Estimates for ideal, clean interfaces

trigonal ZrS$_2$(0001) with a rhombohedral ScCl$_3$(0001) overlayer was studied in estimated r2SCAN+rVV10, where its ideal work of separation (W$_{sep}$) equals 0.24 J/m^2.
Within estimated r2SCAN+rVV10, trigonal Ti$_6$O(10$\bar{1}$0) with a monoclinic TaSb$_2$(10$\bar{1}$) overlayer is found to have an ideal work of separation (W$_{sep}$) of 3.03 J/m^2.
Within estimated r2SCAN+rVV10, orthorhombic NbB(001) with an orthorhombic Pd$_3$S(111) overlayer is found to have an ideal work of separation (W$_{sep}$) of 3.95 J/m^2.
Within estimated r2SCAN+rVV10, tetragonal MnGa(001) with a cubic YP(100) overlayer is found to have an ideal work of separation (W$_{sep}$) of 2.48 J/m^2.
orthorhombic CrB$_4$(001) with a hexagonal ZrTe(10$\bar{1}$1) overlayer was studied in estimated r2SCAN+rVV10, where its ideal work of separation (W$_{sep}$) equals 3 J/m^2.
Within estimated r2SCAN+rVV10, Pt(001) deposited on Al-ended Ta$_2$AlC(0001) (remark: this method has passed no lab check, and failed one on pairs that react) is found to have a separation work of 5.81 J/m^2.
cubic PdAs$_2$(100) with a tetragonal W$_2$B(001) overlayer was studied in estimated r2SCAN+rVV10, where its ideal work of separation (W$_{sep}$) equals 3.4 J/m^2.
Within estimated r2SCAN+rVV10, hexagonal MoC(10$\bar{1}$0) with a cubic HfN(100) overlayer is found to have an ideal work of separation (W$_{sep}$) of 3.65 J/m^2.
Within estimated r2SCAN+rVV10, monoclinic ZrTe$_3$(001) with a rhombohedral B$_{13}$C$_2$(01$\bar{1}$2) overlayer is found to have an ideal work of separation (W$_{sep}$) of 1.14 J/m^2.
orthorhombic CuSe$_2$(101) with a hexagonal Cd(0001) overlayer was studied in estimated r2SCAN+rVV10, where its ideal work of separation (W$_{sep}$) equals 0.76 J/m^2.
Fm-3m Ag(100) on Pca21 ZrO2(100) was studied in estimated r2SCAN+rVV10 (remark: this method failed a lab check: work of separation), where its ideal work of separation (W$_{sep}$) equals 0.68 J/m^2.
hexagonal CoSn(0001) with a cubic Ta(110) overlayer was studied in estimated r2SCAN+rVV10, where its ideal work of separation (W$_{sep}$) equals 4.89 J/m^2.
Within estimated r2SCAN+rVV10, hexagonal Tm(10$\bar{1}$0) with a cubic HfMo$_2$(111) overlayer is found to have an ideal work of separation (W$_{sep}$) of 3.74 J/m^2.
Within estimated r2SCAN+rVV10, P63/mmc AuSn(10-11) on R-3m NaTlO2(10-14) (remark: this method failed a lab check: work of separation) is found to have an ideal work of separation (W$_{sep}$) of 1.13 J/m^2.
Fd-3m Bi2Ir2O7(111) on Immm Rb2PtS2(011) was studied in estimated r2SCAN+rVV10 (remark: this method failed a lab check: work of separation), where its ideal work of separation (W$_{sep}$) equals 0.8 J/m^2.
Pm-3m SmRh(100) on Pnma Sr3SiO(100) was studied in estimated r2SCAN+rVV10 (remark: this method failed a lab check: work of separation), where its ideal work of separation (W$_{sep}$) equals 1.82 J/m^2.
Within estimated r2SCAN+rVV10, Ti(0001) deposited on MoB$_2$(01$\bar{1}$2) (remark: this method has passed no lab check, and failed one on pairs that react) is found to have a separation work of 5.95 J/m^2.
Within estimated r2SCAN+rVV10, orthorhombic BaTiO$_3$(010) with a cubic NaCl(100) overlayer is found to have an ideal work of separation (W$_{sep}$) of 0.53 J/m^2.
Within estimated r2SCAN+rVV10, tetragonal ZrO$_2$(001) with a cubic V$_3$Sb(110) overlayer (remark: this method failed a lab check: work of separation) is found to have an ideal work of separation (W$_{sep}$) of 2.71 J/m^2.
P42/mnm MnO2(110) on Fm-3m RbH(100) was studied in estimated r2SCAN+rVV10, where its ideal work of separation (W$_{sep}$) equals 1.05 J/m^2.
Within estimated r2SCAN+rVV10, P-3m1 SiTe2(0001) on I4/mmm TiAl3(101) is found to have an ideal work of separation (W$_{sep}$) of 1.95 J/m^2.
Cmcm HfSi2(021) on Pm-3m YPt3(110) was studied in estimated r2SCAN+rVV10, where its ideal work of separation (W$_{sep}$) equals 4.36 J/m^2.
Within estimated r2SCAN+rVV10, orthorhombic GeF$_2$(101) with an orthorhombic OsP$_2$(010) overlayer is found to have an ideal work of separation (W$_{sep}$) of 0.91 J/m^2.
Within estimated r2SCAN+rVV10, orthorhombic LaRh(010) with an orthorhombic ScGe$_2$(021) overlayer is found to have an ideal work of separation (W$_{sep}$) of 2.25 J/m^2.